Surrogate-model predictions.

We ran ML-r²SCAN on Vac_Se^0 in La5Zr3Se8 in R-3m and found that its change of the net moment by a vacancy is 0.002 μB.
When Vac_Re^0 in LaReS3 in R-3 is calculated with ML-r²SCAN, the change of the net moment by a vacancy is 0.734 μB.
When Vac_Ag^0 in Ag2HgSiSe2S2 in C2 is calculated with ML-r²SCAN, the change of the net moment by a vacancy is 0.000 μB.
When a neutral Co vacancy in MnCo2Si2 in I4/mmm is calculated with ML-r²SCAN, the change of the net moment by a vacancy is -0.027 μB.
We ran ML-r²SCAN on Vac_O^0 in NaBi5Nb4O18 in Cm and found that its change of the net moment by a vacancy is 0.003 μB.
We ran ML-r²SCAN on Vac_Y^0 in Y2CoOs3Si4 in P4_2/mcm and found that its change of the net moment by a vacancy is 0.003 μB.
We ran ML-r2SCAN+rVV10 on Vac_O^0 in Tl4Ta4O13 in Pmma and found that its change of the net moment by a vacancy is -0.007 μB.
We ran ML-r²SCAN on Vac_U^0 in UPt2In in P6_3/mmc and found that its change of the net moment by a vacancy is 2.275 μB.
We ran ML-r²SCAN on Vac_O^0 in Bi2Re3O12 in P-3m1 and found that its change of the net moment by a vacancy is 0.026 μB.
When Vac_Te^0 in AgHg2BTe4 in I-4 is calculated with ML-r²SCAN, the change of the net moment by a vacancy is 0.000 μB.
When Vac_Se^0 in NaIrSe2 in R-3m is calculated with ML-r²SCAN, the change of the net moment by a vacancy is 0.001 μB.
We ran ML-r²SCAN on Vac_O^0 in Ce3Pt3O10 in I-4m2 and found that its change of the net moment by a vacancy is 0.005 μB.